{"formula": "LaTb3S4", "sg": "Pmn21", "xc": "ML-r2SCAN", "transverse sound speed [km/s]": 2.6}
{"formula": "CsCrF6", "sg": "P63", "xc": "ML-r2SCAN+U", "transverse sound speed [km/s]": 1.3}
{"formula": "Ta2Au", "sg": "I4/mmm", "xc": "ML-r2SCAN", "transverse sound speed [km/s]": 2.0}
{"formula": "Sr3MoO6", "sg": "P21/c", "xc": "ML-r2SCAN", "transverse sound speed [km/s]": 3.1}
{"formula": "CeDyS3", "sg": "P21/m", "xc": "ML-r2SCAN", "transverse sound speed [km/s]": 2.6}
{"formula": "UMn2Ge2", "sg": "I4mm", "xc": "ML-r2SCAN", "transverse sound speed [km/s]": 2.4}
{"formula": "AuNbNi", "sg": "P-3", "xc": "ML-r2SCAN", "transverse sound speed [km/s]": 2.0}
{"formula": "TiNbZnPt8", "sg": "P-3m1", "xc": "ML-r2SCAN", "transverse sound speed [km/s]": 2.4}
{"formula": "Ti4CuAu3", "sg": "Cm", "xc": "ML-r2SCAN", "transverse sound speed [km/s]": 2.3}
{"formula": "ZrCu11Pd", "sg": "C2/m", "xc": "ML-r2SCAN", "transverse sound speed [km/s]": 2.5}
{"formula": "La3As5O12", "sg": "I-43m", "xc": "ML-r2SCAN", "transverse sound speed [km/s]": 2.6}
{"formula": "KNaLiH6N3", "sg": "P-4", "xc": "ML-r2SCAN", "transverse sound speed [km/s]": 2.6}
{"formula": "Cs6Ba3Fe3Ag6Sb7", "sg": "F-43m", "xc": "ML-r2SCAN", "transverse sound speed [km/s]": 1.5}
{"formula": "C13H13OP", "sg": "Pc", "xc": "ML-r2SCAN+rVV10", "transverse sound speed [km/s]": 1.8}
{"formula": "TiNbF6", "sg": "P-1", "xc": "ML-r2SCAN+U", "transverse sound speed [km/s]": 2.3}
{"formula": "Ba4GeP4", "sg": "P-43n", "xc": "ML-r2SCAN", "transverse sound speed [km/s]": 2.3}
{"formula": "Ba8NiRh2Au", "sg": "P42/nnm", "xc": "ML-r2SCAN", "transverse sound speed [km/s]": 1.3}
{"formula": "BaIrGe2", "sg": "Cmcm", "xc": "ML-r2SCAN", "transverse sound speed [km/s]": 1.9}
{"formula": "CaY3MgZnNi", "sg": "P4/nmm", "xc": "ML-r2SCAN", "transverse sound speed [km/s]": 2.3}
{"formula": "IrNi2Pt", "sg": "Cmcm", "xc": "ML-r2SCAN", "transverse sound speed [km/s]": 2.5}
{"formula": "Tb6Bi3Te2Se", "sg": "C2/m", "xc": "ML-r2SCAN+rVV10", "transverse sound speed [km/s]": 2.1}
{"formula": "La7Pd2", "sg": "P-31m", "xc": "ML-r2SCAN", "transverse sound speed [km/s]": 1.4}
{"formula": "Ti3TaC4", "sg": "Cmmm", "xc": "ML-r2SCAN", "transverse sound speed [km/s]": 5.4}
{"formula": "C27H34N6RuGe3", "sg": "R3", "xc": "ML-r2SCAN+rVV10", "transverse sound speed [km/s]": 1.6}